# Output of a DFT surrogate for known or invented materials

Tl6Cd2IrI4Cl9 in C2/m | ML-r²SCAN+rVV10 | predicted band gap 1.91 eV
orthorhombic Bi$_{2}$Ca$_{7}$S$_{10}$ in Pmmn | ML-DFT (r2SCAN) | predicted band gap 1.55 eV
monoclinic BeCa$_{2}$Hf$_{4}$Sb$_{3}$Zr$_{2}$ in P2$_{1}$/m | ML-DFT (r2SCAN) | predicted band gap 0.00 eV
monoclinic BaMgO$_{6}$Pt$_{2}$ in C2/m | ML-r²SCAN+U+rVV10 | predicted band gap 2.64 eV
monoclinic Mg$_{2}$Na$_{3}$S$_{6}$Tl in P2$_{1}$ | ML-r²SCAN+rVV10 | predicted band gap 1.30 eV
hexagonal GaTe$_{2}$Zr$_{6}$ in P$\bar{6}$2m | ML-DFT (r2SCAN) | predicted band gap 0.00 eV
Ca3GaAg4 in P4/mmm | ML-DFT (r2SCAN) | predicted band gap 0.00 eV
monoclinic Pt$_{2}$Sb$_{3}$Sn in C2/m | ML-optB86b-vdW | predicted band gap 0.00 eV